A fitted model's guesses for materials that may not exist:

At the ML-r2SCAN meta-GGA level, ZrScMn3Zn2Rh5 (Pmc21, no. 26) shows a reflectance (550 nm) of 53.3 %.